Neither calculated nor measured, every value below is a machine-learned model's estimate of what the named method would find. Some random noise has been added.

For the defect-defect binding energy for a defect pair in SiGe, ordered as zinc blende (the real alloy is random) with one Br atom in place of a host Si atom next to S occupying one Ge site (remark: all defects neutral), the ML-estimated HSE06 value is about 2.8 eV.
The best-site segregation energy (interface minus semiconductor interior) for a single Sn atom replacing Ge sitting between the Ni3Ge (Cu3Au type) film and the Ge(110) surface (remark: an idealized interface), according to ML-estimated r2SCAN, is about -0.4 eV.
At the ML-estimated r2SCAN level, the relaxed adhesion energy (work per area to split the interface, minimized over which surface keeps the impurity) for a film of Pd(001) on fluorite-type PbF2(111) with S at 13.3 atoms per nm² at the interface (remark: not checked against measurements) is 0.0 J/m².
For the Mo-on-Ge substitution with one Ba atom in place of a host Ge atom as its nearest neighbour in germanium (remark: all defects neutral), we find the ML-estimated HSE06 pair binding energy to be 1.5 eV.
Density functional theory with ML-estimated r2SCAN puts the work of separation after relaxation for rhombohedral perovskite-type LaAlO3(11-20) covered first with 6.6 O atoms per square nanometre and then with Ir(001) (remark: not checked against measurements) at about 1.6 J/m².
The table lists the ML-estimated HSE06 neutral-state binding energy for Ca on the Si sublattice adjacent to a vacant Si site in silicon as 3.1 eV.
With ML-estimated HSE06, the trapping energy (energy released when the neutral cluster binds one more neutral interstitial) for the Mn_i defect bound to the Be3V complex in germanium is 1.9 eV.
According to ML-estimated HSE06, the incremental binding energy (separate cluster and interstitial minus the combined complex, all neutral) for a monovacancy with one Sb substituted in its first shell in Ge (Fd-3m) with interstitial Ag attached equals 3.7 eV.
Evaluating the best-site segregation energy for Mn at an interstitial site at the buried interface of Ga-covered Si(111) (remark: an idealized interface) with ML-estimated r2SCAN gives -1.6 eV.
In the case of an interstitial F atom where VIr meets Si(001) (remark: an idealized interface), the interface segregation energy (lowest-energy interface site minus semiconductor bulk site) from ML-estimated r2SCAN is -1.31 eV.
As for interstitial Li and As on a host lattice site in adjacent positions in the germanium lattice, the pair dissociation energy (energy needed to split the neutral pair into isolated neutral defects) with ML-estimated HSE06 comes out at about 0.07 eV.
The predicted interface segregation energy (referenced to the dopant inside the semiconductor, negative if the best interface site attracts it) for Be substituting for Ge at the interface between RhSi (FeSi type) and Ge(001) (remark: an idealized interface), using ML-estimated r2SCAN, is about -0.96 eV.
For an extra Nb atom between lattice sites at the buried interface of La-covered Ge(001) (remark: an idealized interface), ML-estimated r2SCAN gives the segregation energy as about -2.4 eV.
For a layer of Al(001) on a substrate of C49-type TiSi2(001) with B at 0.75 monolayer coverage sandwiched between them (remark: this method has passed no lab check, and failed one on pairs that react), the ML-estimated r2SCAN+rVV10 work of adhesion (energy per area to part the interface into relaxed surfaces, leaving the impurity where the energy is lower) is 2.1 J/m².
ML-estimated r2SCAN+rVV10 predicts the relaxed separation work (lower of the values for leaving the impurity on the film or on the substrate) for rutile-type MgF2(101) coated with Tl(0001), with 6.9e14 Cr atoms per square centimetre at the boundary (remark: this method failed a lab check: a work of adhesion's change between two substrates) to be 0.4 J/m².
The predicted binding energy for interstitial Cr paired with substitutional Zr on the Si site at nearest-neighbour distance in silicon (remark: all defects neutral), using ML-estimated HSE06, is 1.1 eV.
